Machine-learning estimates, not calculations

Calculations on the Cr_i–Se_O center in theta-Al2O3 with ML-predicted hybrid DFT (HSE06) (remark: shallow levels aren't counted) yield a transition level below conduction band (+2/+1) of 3.83 eV. With surrogate hybrid DFT (HSE06), we obtain for the V_S–N_S center in 2H-MoS2 (remark: shallow levels aren't counted) a transition level below conduction band (+1/0) of 1.19 eV. With surrogate hybrid DFT (HSE06), we obtain for the Li_i–F_i center in alpha-quartz SiO2 (remark: shallow levels aren't counted) a transition level below conduction band (0/-2) of 0.17 eV. Calculations on the F_i–Cu_i center in monoclinic HfO2 (#14) with estimated hybrid DFT (HSE06) (remark: shallow levels aren't counted) yield a transition level below conduction band (+2/+1) of 4.7 eV. With estimated hybrid DFT (HSE06), we obtain for the Fe_i–Sc_Al center in AlN (remark: shallow levels aren't counted) a transition level below conduction band (+2/+1) of 4.41 eV. With ML-estimated hybrid DFT (HSE06), we obtain for the As_i–Zn_Ga center in GaAs (remark: shallow levels aren't counted) a transition level below conduction band (+1/0) of 0.96 eV. Calculations on Hf on Ga's site next to Sb on Ga's site in wurtzite GaN (P63mc) with estimated hybrid DFT (HSE06) (remark: shallow levels aren't counted) yield a transition level below conduction band (+3/+2) of 0.37 eV. With surrogate hybrid DFT (HSE06), we obtain for Al on Zr's site next to W on Zr's site in monoclinic ZrO2 (P21/c) (remark: shallow levels aren't counted) a transition level below conduction band (-1/-2) of 0.24 eV.